Sc2Pt/GaN(0001) | ML-r2SCAN | interface energy: -0.6 J/m²
Li2B3O4N in Pm | ML-r²SCANh | electronic permittivity: 2.9